Crystal	Symmetry	System	Theory	Remark	Result
Nb3Sc on amorphous ZrO2 with 2 O/nm² between them	-	-	ML-DFT (r2SCAN)	a learned potential made the glass; this method failed a lab check	metal gate effective work function 3.7 eV
interface of MgS with Hg0.1875Zn0.375Mg0.4375S, (110) orientation, at the in-plane lattice constant of Ge	-	-	ML-HSE06 with spin–orbit coupling	this method failed a lab check	barrier height for holes going from MgS to Hg0.1875Zn0.375Mg0.4375S -0.8 eV
Bi1 Te2 Tl1	I4/mcm	-	ML-r2SCAN and r2SCAN+rVV10	-	total (electronic + ionic) dielectric constant 76
crystalline Hf3Zr/a-ZrO2 interface	-	-	ML-DFT (r2SCAN)	a learned potential made the glass	rigid work of separation 4.6 J/m²
γ-Sr2GeSe4(100)/TiO2(101) (I41/amd) junction	-	-	ML-r2SCAN+rVV10	this method failed a lab check	work of separation per unit area 0.6 J/m²
Ge2 N3 Y1	P6322	-	ML-r2SCAN+rVV10	-	shear modulus G 72 GPa
Se4 Ti3	C2/m	selenium vacancy migration, path: the easiest	ML-r2SCAN+rVV10 on a learned potential's paths	-	migration energy 1.5 eV
K3 Np1 S4 Se2 Sr2	P1	-	ML-r2SCAN+rVV10	-	ΔEf -1.8 eV per atom
amorphous W0.65Y0.23Al0.12O1.56N0.61	-	-	ML-r2SCAN+rVV10	a learned potential made the glass	modulus of elasticity 85 GPa
Mn3NbVF18	Fm-3m	-	ML-r2SCAN+U	-	effective mass (holes) 1.7 m₀
amorphous Al2O3-HfO2-SrO (29.3 mol% HfO2 and 8.1 mol% SrO, balance Al2O3)	-	-	ML-r2SCAN with HSE06's shift	a learned potential made the glass; this method failed a lab check	predicted Tauc gap 5.9 eV
V2WS6	C2/m	-	ML-r2SCAN+rVV10	-	Drude plasma frequency 1.2 eV
interface of Ge with ZnS0.625Te0.375, (001) orientation, at the in-plane lattice constant of InP	-	-	ML-HSE06 with spin–orbit coupling	this method failed a lab check	barrier height for electrons going from Ge to ZnS0.625Te0.375 0.5 eV
DyVO4	I41/amd	Mn on Dy's site	ML-r2SCAN with HSE06 band edges	further charges may be stable; 4f levels left out	(+1/0) defect level above the top of the valence band 1.1 eV
rhombohedral CaPdF6(01-12) with a hexagonal NbN(10-10) overlayer	-	-	ML-r2SCAN+rVV10 with HSE06 band edges	this method failed a lab check	n-type barrier height 0.8 eV
CaLaFeMoO6	Pc	(100) surface	ML-DFT (r2SCAN)	-	surface energy σ 1.2 J/m²
Rh(111) on 4H-type SiC(11−20)	-	-	ML-r2SCAN+rVV10 with HSE06 band edges	-	n-type barrier height 1.8 eV
2L-SiP	-	-	ML-r2SCAN+rVV10	this method failed a lab check	separation energy per unit area 0.25 J/m²
a-Ca0.6Zr0.4O1.02N0.25/monolayer MoS2 gate stack	-	-	ML-r2SCAN with hybrid band edges	a learned potential made the glass; this method failed a lab check	barrier height for electrons going from MoS2 to Ca0.6Zr0.4O1.02N0.25 2.8 eV
C2 Nb2 Ti1(11-20) surface	R-3m	-	ML-DFT (r2SCAN)	-	workfunction 3.5 eV
Ag1 Ce1 Li1 Se3	P21/m	-	ML-hybrid DFT (HSE06)	-	predicted bandgap energy 1.1 eV
F5 Sb1	I4/m	-	ML-r2SCAN+rVV10	-	average linear thermal expansion coefficient at room temperature 29 ×10⁻⁶ K⁻¹
Ba2 Bi1 Na1 Te1	P4/nmm	-	ML-r2SCAN+rVV10	-	shear modulus G 16 GPa
Cs2Y2BeO5	Cm	-	ML-DFT (r2SCAN)	-	shear modulus G 38 GPa